{"formula": "tetragonal FePd (100)/tetragonal WO3 (001) Schottky contact", "xc": "ML-r²SCAN+rVV10 with HSE06 band edges", "remark": "this method failed a lab check", "n-SBH [eV]": -0.77}
{"formula": "hexagonal TaSi2 (10-10)/orthorhombic AlInN2 (100) [wurtzite (11-20)] Schottky contact, coincidence cell 2", "xc": "ML-r²SCAN+rVV10 with HSE06 band edges", "remark": "this method failed a lab check", "n-SBH [eV]": 0.37}
{"formula": "tetragonal PdHg (110)/orthorhombic SrN6 (011) Schottky contact", "xc": "ML-r²SCAN+rVV10 with HSE06 band edges", "remark": "this method failed a lab check", "n-SBH [eV]": 2.29}
{"formula": "cubic ZrRu (110)/tetragonal HfO2 (001) Schottky contact", "xc": "ML-r²SCAN+rVV10 with HSE06 band edges", "remark": "this method failed a lab check", "n-SBH [eV]": 1.54}
{"formula": "tetragonal Ni2B (211)/cubic Cu3VS4 (110) Schottky contact", "xc": "ML-r²SCAN+rVV10 with HSE06 band edges", "remark": "this method failed a lab check", "n-SBH [eV]": 0.86}
{"formula": "cubic TiN (100)/cubic InP (110) Schottky contact, coincidence cell 4", "xc": "ML-r²SCAN+rVV10 with HSE06 band edges", "remark": "this method failed a lab check", "n-SBH [eV]": 0.38}
{"formula": "cubic Au (110)/cubic BP (110) Schottky contact", "xc": "ML-r²SCAN+rVV10 with HSE06 band edges", "remark": "this method failed a lab check", "n-SBH [eV]": 1.26}
{"formula": "hexagonal NbGe2 (0001)/tetragonal InGaP2 (100) [zincblende (110)] Schottky contact", "xc": "ML-r²SCAN+rVV10 with HSE06 band edges", "remark": "this method failed a lab check", "n-SBH [eV]": 0.87}